Values estimated by a neural network for real and hypothetical materials (not first-principles results).

We ran ML-HSE06 with spin–orbit coupling on the Ga₀.₆₈₇₅In₀.₃₁₂₅As/AlAs heterojunction, pseudomorphic on InP(001) (remark: this method failed a lab check) and found that its conduction band offset ΔE_c (positive if lower in In₀.₃₁₂₅Ga₀.₆₈₇₅As) is 0.58 eV. We ran ML-r²SCAN+rVV10 on a-Si₀.₄₈B₀.₂₇Mg₀.₂₅OxNy (N/(N+O) = 0.54) (remark: a learned potential made the glass) and found that its modulus of elasticity is 137 GPa. We ran ML-r2SCAN on a-In₀.₅₂Al₀.₃₂Zn₀.₁₆O₁.₄₂ (remark: a learned potential made the glass) and found that its dielectric constant κ (static) is 13.2. When hexagonal ZnHf₁₂PbGe₄C₆ in P6̄ is calculated with ML-r2SCAN, the bulk modulus is 155 GPa.